Compound & Space group & Theory & Effective hole mass [m_e] \\
\hline
CaTeO$_4$ & P2/c & ML-r2SCAN & 4 \\